| crystal | functional | remark | E_form [eV atom⁻¹] |
|---|---|---|---|
| Si0.64K0.29Na0.07Ox glass | ML-r2SCAN+rVV10 | a learned potential made the glass | -2.81 |
| Co–B glass (56 at.% Co and 44 at.% B) | ML-r²SCAN | a learned potential made the glass | -0.05 |
| amorphous Ni63Cu29Si8 | ML-r²SCAN | a learned potential made the glass | 0.01 |
| Si-Al-O-N glass (cation ratio Si:Al = 86:14, N/(N+O) = 0.1) | ML-r2SCAN+rVV10 | a learned potential made the glass | -2.75 |
| amorphous Ge26Sb10Se36Te28 | ML-r2SCAN+rVV10 | a learned potential made the glass | -0.09 |
| B0.61Ta0.26W0.13Ox glass | ML-r2SCAN+rVV10 | a learned potential made the glass | -2.58 |
| amorphous C73H15B12 at 2.943 g/cm³ | ML-r2SCAN+rVV10 | a learned potential made the glass | 0.49 |
| non-crystalline Nb–In–Si (60 at.% Nb, 23 at.% In and 17 at.% Si) | ML-r2SCAN+rVV10 | a learned potential made the glass | -0.10 |